Estimates from a network trained on simulations

formula; symmetry; case; functional; remark; result
amorphous Lu77Al23 oxide; -; -; ML-r2SCAN; a learned potential made the glass; low-frequency dielectric constant 13.9
triclinic Ca₃Mg₃In₂Ga₂N₈; P1̄; -; ML-HSE06; -; predicted VBM–CBM gap 2.40 eV
CdZn2O3; Cc; -; ML-r2SCAN; -; static dielectric constant ε0 10.7
amorphous Hf₀.₆₃La₀.₂₉Y₀.₀₈O₁.₈₁; -; -; ML-r2SCAN; a learned potential made the glass; low-frequency dielectric constant 20.9
monoclinic YbSiO₃(1 1 0) slab; C2/c; -; ML-RPBE; -; RPBE adsorption energy of C 3.68 eV
hexagonal Zr₈SiGe₄Rh₅; P6̄m2; -; ML-r2SCAN; -; Drude plasma frequency 2.59 eV
La₂SiO₅(100)/InGaN₂(010) [wurtzite (10-10)]; -; -; ML-r2SCAN+rVV10 with HSE06 band edges; -; valence band offset (film relative to the substrate) -1.80 eV
SnHf3N2; P63/mmc; (11-20) surface; an ML model of the study of adsorption in HSE06 (starting from r2SCAN's structures); -; CO adsorption energy (HSE06) -2.02 eV
monoclinic C₈H₂₂I₆N₂Pb; P2₁/c; -; ML-r2SCAN+rVV10; -; enthalpy of formation -0.30 eV atom⁻¹
NdAgPb; P63mc; -; ML-r2SCAN; -; compression modulus 66 GPa
RbPCl6; C2/c; -; ML-r2SCAN and r2SCAN+rVV10; -; optical permittivity ε_opt 3.10
tetragonal SrNd₂O₄; I4̄2d; -; ML-r2SCAN; without LO-TO splitting; highest Γ-point phonon frequency 503 cm^-1